Surrogate-model predictions

Q: What does ML-r2SCAN+rVV10 give for R-3c GaF3(01-12) on Pbca HfO2(001)?
A: The interface separation energy is 1.03 J/m².

Task: estimate the ML-r2SCAN+rVV10 result for cubic Pt(100) deposited on tetragonal TaO2(100).
Answer: interface separation energy 2.46 J/m²

Q: What does ML-r2SCAN+rVV10 give for I4/mmm WSi2(001) on Pm-3m Sr3SnO(100)?
A: The interface separation energy is 2.16 J/m².

Task: estimate the ML-r2SCAN+rVV10 result for cubic LuRh2(110) deposited on orthorhombic Pd2B(101).
Answer: interface separation energy 3.68 J/m²

Task: estimate the ML-r2SCAN+rVV10 result for trigonal AgScSe2(10-14) deposited on orthorhombic K2Se3(010).
Answer: interface separation energy 0.77 J/m²

Task: estimate the ML-r2SCAN+rVV10 result for P63/mmc C(0001) on R-3m RbNdSe2(10-11) (remark: this method failed a lab check: work of separation).
Answer: interface separation energy 0.21 J/m²

Q: What does ML-r2SCAN+rVV10 give for Cmc21 BaZnF4(110) on P21/c LaTaO4(001)?
A: The interface separation energy is 1.79 J/m².

Q: What does ML-r2SCAN+rVV10 give for Pm-3m FeRh(100) on Fd-3m NdMg2(100)?
A: The interface separation energy is 3.15 J/m².

Task: estimate the ML-r2SCAN+rVV10 result for Fm-3m Al(100) on Fm-3m LiBr(100) (remark: this method failed a lab check: work of separation).
Answer: interface separation energy 0.29 J/m²

Task: estimate the ML-r2SCAN+rVV10 result for cubic Co2MnSi(110) deposited on cubic AlAs(110) (remark: this method failed a lab check: work of separation).
Answer: interface separation energy 2.3 J/m²

Task: estimate the ML-r2SCAN+rVV10 result for orthorhombic Pd2B(010) deposited on tetragonal TaAs(001).
Answer: interface separation energy 3.77 J/m²

Q: What does ML-r2SCAN+rVV10 give for the interface between Ni(111) and CaTiO3(001) (remark: this method failed a lab check: a work of adhesion's change between two substrates)?
A: The work of interfacial separation per unit area is 1.28 J/m².

Q: What does ML-r2SCAN+rVV10 give for tetragonal MnAl(201) deposited on rhombohedral RbErO2(10-14) (remark: this method failed a lab check: work of separation)?
A: The interface separation energy is 1.23 J/m².

Q: What does ML-r2SCAN+rVV10 give for cubic MgPd(111) deposited on cubic LiH(100) (remark: this method failed a lab check: work of separation)?
A: The interface separation energy is 1.17 J/m².

Q: What does ML-r2SCAN+rVV10 give for cubic Ag(100) deposited on orthorhombic Pd3Te2(010)?
A: The interface separation energy is 1.8 J/m².

Task: estimate the ML-r2SCAN+rVV10 result for hexagonal Tm(10-10) deposited on orthorhombic V6Si5(011).
Answer: interface separation energy 3.19 J/m²

Q: What does ML-r2SCAN+rVV10 give for rhombohedral Bi2Se3(0001) deposited on tetragonal NiF2(110)?
A: The interface separation energy is 0.24 J/m².

Q: What does ML-r2SCAN+rVV10 give for cubic BaTe(100) deposited on monoclinic Zn3Mo2O9(101)?
A: The interface separation energy is 0.64 J/m².

Q: What does ML-r2SCAN+rVV10 give for orthorhombic PtGe(001) deposited on cubic BaO(100) (remark: this method failed a lab check: work of separation)?
A: The interface separation energy is 1 J/m².

Q: What does ML-r2SCAN+rVV10 give for TaN(10-11) [P-6m2] deposited on cubic HoTe(100)?
A: The interface separation energy is 2.25 J/m².

Q: What does ML-r2SCAN+rVV10 give for orthorhombic Nb5B6(010) deposited on trigonal Ta2N(10-10)?
A: The interface separation energy is 4.29 J/m².

Task: estimate the ML-r2SCAN+rVV10 result for the interface between Be(0001) and Nb2O5(100) (remark: this method failed a lab check: a work of adhesion's change between two substrates).
Answer: work of interfacial separation per unit area 1.23 J/m²

Task: estimate the ML-r2SCAN+rVV10 result for monoclinic BaO2H2(001) deposited on rhombohedral RbLaO2(0001).
Answer: interface separation energy 0.5 J/m²

Q: What does ML-r2SCAN+rVV10 give for cubic TbAs(100) deposited on hexagonal Ti3Al(0001)?
A: The interface separation energy is 2.36 J/m².

Task: estimate the ML-r2SCAN+rVV10 result for cubic YMg(111) deposited on orthorhombic Cr3C(010).
Answer: interface separation energy 3.51 J/m²

Q: What does ML-r2SCAN+rVV10 give for W(110) [Im-3m] deposited on trigonal Ta2C(0001)?
A: The interface separation energy is 6.04 J/m².

Q: What does ML-r2SCAN+rVV10 give for the interface between Ni(001) and La2O3(0001) (remark: this method failed a lab check: a work of adhesion's change between two substrates)?
A: The work of interfacial separation per unit area is 1.57 J/m².

Task: estimate the ML-r2SCAN+rVV10 result for I4/mmm HfH2(101) on P42/nmc ZrO2(001) (remark: this method failed a lab check: work of separation).
Answer: interface separation energy 1.75 J/m²

Task: estimate the ML-r2SCAN+rVV10 result for trigonal Sc2C(0001) deposited on tetragonal BaWO4(101) (remark: this method failed a lab check: work of separation).
Answer: interface separation energy 1.17 J/m²

Task: estimate the ML-r2SCAN+rVV10 result for P-62m TaN(10-11) on Pm-3m YMg(110).
Answer: interface separation energy 3.07 J/m²

Q: What does ML-r2SCAN+rVV10 give for rhombohedral NiS(10-11) deposited on hexagonal Hf(10-11)?
A: The interface separation energy is 3.95 J/m².

Task: estimate the ML-r2SCAN+rVV10 result for cubic ZrN(100) deposited on cubic LaPb3(100).
Answer: interface separation energy 1.29 J/m²